Estimated by a model fitted to DFT

ML-r2SCAN+rVV10 predicts that CuZn(110) on top of YB₂(101̄1) (remark: this method has passed no lab check, and failed one on pairs that react) has a work of separation of 2.59 J/m².
ML-r2SCAN+rVV10 predicts that Fm-3m ScSb(100) on R-3m B13C2(01-15) has a work of separation of 1.97 J/m².
ML-r2SCAN+rVV10 gives PrAlO₃(112̄0) on top of K₂Pt(110) a work of separation of 1.09 J/m².
ML-r2SCAN+rVV10 predicts that tetragonal MoO₂(001) on top of HfTe₂(0001) has a work of separation of 0.76 J/m².